These calculated values have been blurred a little, so none is exact

With approximate HSE06, we obtain for a V_B vacancy beside C in place of one B atom in h-BN a E_C − ε(-1/-2) of 1.44 eV. Calculations on a complex of Hf at an Al site and substitutional Zr on the Al sublattice in wurtzite AlN with approximate HSE06 (remark: at or just beyond a band edge in HSE06) yield a -1/-2 level below the conduction band minimum of 0.37 eV. Calculations on the Ga_Ge-V_O pair in rutile GeO2 with approximate HSE06 yield a charge transition level (+1/-1) below the conduction band minimum of 0.71 eV. With approximate HSE06, we obtain for Mg on Ga's site next to Zn on Ga's site in beta-Ga2O3 (remark: the host may rearrange around Mg_Ga–Zn_Ga(+1)) a depth of the +1/0 level below the CBM of 3.65 eV. Calculations on Ga in place of one P atom in zinc-blende InP with approximate HSE06 (remark: Ga_P(+1) can rearrange into a lower defect) yield a E_C − ε(+4/+1) of 0.98 eV. With approximate HSE06, we obtain for the nearest-neighbour configuration of an interstitial H atom and H at an interstitial site in litharge-type SnO a +2/0 transition level relative to the CBM (downward) of 0.61 eV. Calculations on the Ge_Si-Ge_Si complex in beta-Si3N4 with approximate HSE06 (remark: Ge_Si–Ge_Si(-4) has rearranged away from the named sites; Ge_Si–Ge_Si(-4) may not be converged; some electrons of Ge_Si–Ge_Si(-4) may be the host's own) yield a depth of the -2/-4 level below the CBM of 0.33 eV. Calculations on the nearest-neighbour configuration of the Hf_Zr substitutional defect and substitutional Ca on the Zr site in m-ZrO2 with approximate HSE06 (remark: the host may rearrange around Ca_Zr–Hf_Zr(0)) yield a E_C − ε(0/-2) of 4.1 eV. With approximate HSE06, we obtain for silicon in place of one boron atom beside an arsenic atom occupying a boron site in zinc-blende BAs a CBM-referenced depth of ε(+3/+2) of 1.71 eV. Calculations on the V_In-V_O complex in InGaZnO4 [P2/m] (an ordered alloy) with approximate HSE06 yield a E_C − ε(0/-1) of 2.05 eV. Calculations on P on Te's site next to P on Te's site in zinc-blende CdTe with approximate HSE06 (remark: a lower state of P_Te–P_Te(+1) may be missing) yield a +2/+1 thermodynamic level below the CBM of 1.2 eV. With approximate HSE06, we obtain for the nearest-neighbour pair of a single F interstitial and the N-on-O substitution in α-quartz SiO2 (remark: N_O–F_i can rearrange into a lower defect) a transition level below conduction band (-1/-2) of 3.13 eV. With approximate HSE06, we obtain for Ti substituting for Hf and a single Lu atom replacing Hf side by side in monoclinic HfO2 [P21/c] a charge transition level (0/-1) below the conduction band minimum of 5.22 eV. Calculations on Zn at a site normally held by Si directly beside the Cu interstitial in silicon with approximate HSE06 yield a depth of the +1/0 level below the CBM of 1.37 eV.